Approximate values from a learned model for known or invented materials.

compound; symmetry; system; method; diffusion energy barrier [eV]
Gd2 In1 O6 Tl1; R32; Gd vacancy migration, ion charge: 3, path: the easiest; ML-HSE06 on a learned potential's paths; 2.44
Cs2 O7 Sc4; P2_1/c; O vacancy migration, ion charge: -2, path: the easiest; ML-HSE06 on a learned potential's paths; 0.67
Sr5Sn2As6; Pbam; As migration by the interstitial mechanism, path: the easiest; ML-r2SCAN+rVV10 on a learned potential's paths; 0.78
La1 Os1 Si1; Fmmm; interstitial La (La_{i}) diffusion, path: the easiest; ML-r2SCAN on a learned potential's paths; 0.64
CoIn4; Im-3m; In migration by the interstitial mechanism, path: the easiest; ML-r2SCAN on a learned potential's paths; 0.33
Au1 Ca1 Te1; Pnma; Te vacancy migration, path: the easiest; ML-r2SCAN on a learned potential's paths; 0.88
LiHoO2; P21/c; Ho migration by the vacancy mechanism, charge: 3, path: the easiest; ML-HSE06 on a learned potential's paths; 2.41
ordered Ba0.5Ca0.5Ga2O4; P-31m; Ba vacancy migration, ion charge: 2, path: the easiest; ML-r2SCAN on a learned potential's paths; 2.47
As1 Ba2 Ga1 Ru2; R-3m; Ru vacancy migration, path: the easiest; ML-r2SCAN on a learned potential's paths; 1.80
SrMn3S4; P2/c; Mn migration by the interstitial mechanism, charge: 2, path: the easiest; ML-r2SCAN+rVV10 on a learned potential's paths; 0.83
Fe1 O3 Y1; Pnma; Y vacancy migration, ion charge: 3, path: the easiest; ML-HSE06 on a learned potential's paths; 3.16
Ag2CdSiSe2S2; C2; Ag migration by the vacancy mechanism, charge: 1, path: the easiest; ML-HSE06 on a learned potential's paths; 0.41